Surrogate-model predictions

* cubic Ti3InN(111) with a tetragonal Pt2Si(100) overlayer: ML-estimated r2SCAN+rVV10 interface separation energy 3.7 J/m2
* Cu(001) on Ti-ended Ti3AlC2(0001) (312 MAX structure): ML-estimated r2SCAN+rVV10 (remark: this method has passed no lab check, and failed one on pairs that react) work of interfacial separation per unit area 4.26 J/m2
* Fd-3m ZnAl2O4(111) on P63/mmc MoS2(0001): ML-estimated r2SCAN+rVV10 interface separation energy 1 J/m2
* hexagonal BaAl2O4(0001) with a hexagonal V2AlC(0001) overlayer: ML-estimated r2SCAN+rVV10 (remark: this method failed a lab check: work of separation) interface separation energy 2.73 J/m2
* Pnma YScO3(001) on Pm-3m KMgF3(100): ML-estimated r2SCAN+rVV10 interface separation energy 1.13 J/m2
* Fm-3m NdSb(100) on P212121 Ag2SiO3(001): ML-estimated r2SCAN+rVV10 (remark: this method failed a lab check: work of separation) interface separation energy 1.97 J/m2
* P-1 Te3SeO8(001) on C2/m ZnV2O6(10-1): ML-estimated r2SCAN+rVV10 interface separation energy 0.38 J/m2
* tetragonal PbTiO3(100) with a tetragonal Ir3Si(101) overlayer: ML-estimated r2SCAN+rVV10 (remark: this method failed a lab check: work of separation) interface separation energy 1.79 J/m2
* tetragonal MnPt(101) with a hexagonal Ta4AlC3(0001) overlayer: ML-estimated r2SCAN+rVV10 interface separation energy 4.37 J/m2
* monoclinic Nb2O5(100) with a trigonal CaMg2Sb2(10-11) overlayer: ML-estimated r2SCAN+rVV10 interface separation energy 0.98 J/m2
* R3m NiS(02-21) on P-3m1 CaMg2Sb2(10-11): ML-estimated r2SCAN+rVV10 (remark: this method failed a lab check: work of separation) interface separation energy 0.79 J/m2
* Fd-3m MgCu2(100) on P4/mmm FeNi(001): ML-estimated r2SCAN+rVV10 interface separation energy 2.94 J/m2
* rhombohedral TlBiS2(0001) with a hexagonal Sc5Si3(0001) overlayer: ML-estimated r2SCAN+rVV10 (remark: this method failed a lab check: work of separation) interface separation energy 1.48 J/m2
* Ti(0001) deposited on B-terminated aluminium diboride-type AlB2(0001): ML-estimated r2SCAN+rVV10 (remark: this method has passed no lab check, and failed one on pairs that react) work of interfacial separation per unit area 6.42 J/m2
* P-6m2 WC(11-20) on Fm-3m ThSe(100): ML-estimated r2SCAN+rVV10 interface separation energy 2.72 J/m2
* Cu(001) deposited on molybdenum disilicide-type WSi2(001): ML-estimated r2SCAN+rVV10 (remark: this method has passed no lab check, and failed one on pairs that react) work of interfacial separation per unit area 3.38 J/m2